However they are worded, all statements below give machine-learned estimates of the named method's results, not calculations or measurements. Some random noise has been added.

The ML-predicted HSE06 result for the binding energy (neutral pair relative to its separate neutral parts, positive if bound) of substitutional Ga and the W interstitial in adjacent positions in the silicon lattice is 1.3 eV.
ML-predicted HSE06 defect binding energy (pair and separate parts all uncharged, positive means bound) for one Zn atom in place of a host Si atom in the first coordination shell of one Pt atom in an interstitial position in SiGe: 1.5 eV.
The ML-predicted r2SCAN prediction for the dopant segregation energy (best interface site relative to the semiconductor interior, negative if the interface is preferred) of CoSi2 on Ge(110) with the Au interstitial at the interface (remark: an idealized interface) is -1.7 eV.
ML-predicted r2SCAN predicts the work of adhesion (energy per area to part the interface into relaxed surfaces, leaving the impurity where the energy is lower) for the Ag(001)-on-CoSi2(111) (fluorite structure) interface carrying 0.42 ML of S (remark: not checked against measurements) to be 0.8 J/m².
Going by ML-predicted HSE06, the pairwise binding energy for a pair of adjacent defects in litharge-type SnO comprising the Cl_O substitutional defect and Zn at a site normally held by Sn (remark: all defects neutral) should be about 1.5 eV.
The interfacial segregation energy (energy at the preferred interface site, taking the semiconductor interior as zero) that ML-predicted r2SCAN assigns to P substituting for Si at the plane of contact between Hf3Si2 (U3Si2 type) and Si(111) (remark: an idealized interface) is about -0.6 eV.
If you need the relaxed film-substrate work of separation for an overlayer of Pb(111) on AlPO4(10-12) (berlinite structure) with B at a coverage of 1 ML at the buried interface (remark: not checked against measurements), ML-predicted r2SCAN gives 0.1 J/m2.
